Crystal  Functional  VBO (film − the substrate) [eV]
Rb<sub>2</sub>S(110)/CuInSe<sub>2</sub>(110) heterojunction, coincidence cell 3  ML-r2SCAN+rVV10 with HSE06 band edges  -1.02
trigonal SiO<sub>2</sub>(10-10)/BaNiF<sub>6</sub>(10-10) heterojunction  ML-r2SCAN+rVV10 with HSE06 band edges  1.27
AlAs(110)/SrBi<sub>2</sub>O<sub>4</sub>(100) heterojunction, coincidence cell 2  ML-r2SCAN+rVV10 with HSE06 band edges  1.79
PdSe<sub>2</sub>(001)/PbBrF(001) heterojunction  ML-r2SCAN+rVV10 with HSE06 band edges  2.55